Machine-learning estimates, not calculations

| compound | symmetry | case | method | result |
|---|---|---|---|---|
| 3C-SiC | F-43m | C at a Si site next to a Cl atom occupying a Si site | estimated HSE06 | association energy for C_Si(0) + Cl_Si(+1) → C_Si–Cl_Si(+1) 0.73 eV |
| wurtzite AlN | P63mc | Ca substituting for Al paired with Sr in place of one Al atom | ML-HSE06 | binding energy of the -2 complex -0.49 eV |
| θ-Al2O3 | - | Ga on Al's site next to Mn on Al's site | ML-predicted HSE06 | complex binding energy for total charge +1 -0.01 eV |
| bixbyite In2O3 | - | complex of a Li_In substitution and Sr on the In site | ML-HSE06 | binding energy (positive if they attract) (between neutral defects) 1.6 eV |